Rough figures, taken from calculations and perturbed at random.

Approximate r2SCAN+rVV10 with HSE06 band edges puts the Ev(film) - Ev(substrate) for Sb2S3(100) (Pnma) grown on InP(100) (F-43m) at -0.95 eV.
In the case of BaSe3(100) (P-421m) grown on CaIn2P2(0001) (P63/mmc), the Ev(film) - Ev(substrate) from approximate r2SCAN+rVV10 with HSE06 band edges is -1.65 eV.
Within approximate r2SCAN+rVV10 with HSE06 band edges, the Ev(film) - Ev(substrate) for Zn2V2O7(110) (C2/m) grown on HfZrO4(110) (P-1) [baddeleyite (110)] comes to about -0.40 eV.
Within the approximate r2SCAN+rVV10 with HSE06 band edges approximation, the Ev(film) - Ev(substrate) for Cmcm InBr(010) on F-43m GaSb(110) takes the value about -0.14 eV.
The value we adopt for the approximate r2SCAN+rVV10 with HSE06 band edges Ev(film) - Ev(substrate) of P42/mnm TiO2(100) on Ia-3 Gd2O3(110) (remark: 4f levels left out) is 0.5 eV.
The Ev(film) - Ev(substrate) for P63/mmc MoSe2(0001) on Fm-3m AgBr(100), according to approximate r2SCAN+rVV10 with HSE06 band edges, is about 0.9 eV.
Modelling B6O(10-11) (R-3m) grown on GeTe(100) (Fm-3m) with approximate r2SCAN+rVV10 with HSE06 band edges, one finds that the Ev(film) - Ev(substrate) is -1.4 eV.
The table lists the approximate r2SCAN+rVV10 with HSE06 band edges Ev(film) - Ev(substrate) for R-3m KPrO2(0001) on I4/mmm La2O2Te(101) (remark: 4f levels left out) as about -2.23 eV.
Within the approximate r2SCAN+rVV10 with HSE06 band edges approximation, the Ev(film) - Ev(substrate) for ZnF2(110) (P42/mnm) grown on ZnTe(110) (F-43m) takes the value -4.62 eV.
For a system consisting of AlGaN2(110) (Pmc21) [wurtzite (10-10)] grown on HfS2(0001) (P-3m1), the approximate r2SCAN+rVV10 with HSE06 band edges Ev(film) - Ev(substrate) is 0.32 eV.
The Ev(film) - Ev(substrate) obtained with approximate r2SCAN+rVV10 with HSE06 band edges for NaYS2(0001) (R-3m) grown on GeTe(11-20) (R3m) is about 0.02 eV.
Next is TlAgTe(101) (Pnma) grown on HfO2(210) (Pca21), where approximate r2SCAN+rVV10 with HSE06 band edges puts the Ev(film) - Ev(substrate) at 2.88 eV.
System: RbTbSe2(10-14) (R-3m) grown on La2SiO5(100) (P21/c) (remark: 4f levels left out); functional: approximate r2SCAN+rVV10 with HSE06 band edges; Ev(film) - Ev(substrate): about 2.1 eV.
For the Ev(film) - Ev(substrate) of P63mc GaN(11-20) on R-3m CaCN2(01-12), approximate r2SCAN+rVV10 with HSE06 band edges yields about -0.4 eV.
[approximate r2SCAN+rVV10 with HSE06 band edges] The Ev(film) - Ev(substrate) for Imm2 SrSi6N8(010) on P42/mmc PtS(112) is -0.80 eV.
